TaAl2Ir4Pd2 (P-3m1) / ML-DFT-r2SCAN / predicted bandgap 0.00 eV
tetragonal SrAuZn$_2$Sn (I4mm, No. 107) / ML-DFT-r2SCAN / predicted bandgap 0.00 eV
monoclinic ScAs$_5$PtW (P2$_1$/m, No. 11) / ML-r2SCAN+rVV10 / predicted bandgap 0.00 eV
N10H6Cl4O2P2 (P21) / ML-r2SCAN+rVV10 / predicted bandgap 3.24 eV
monoclinic Eu$_2$OCl$_3$ (C2/m, No. 12) / ML-DFT-r2SCAN / predicted bandgap 0.00 eV
orthorhombic Pd$_2$S (Fmm2, No. 42) / ML-r2SCAN+rVV10 / predicted bandgap 0.00 eV
monoclinic Ca$_2$ZrO$_4$ (P2$_1$/c, No. 14) / ML-DFT-r2SCAN / predicted bandgap 4.47 eV
cubic ScMg$_2$Ag (Fm$\bar{3}$m, No. 225) / ML-DFT-r2SCAN / predicted bandgap 0.00 eV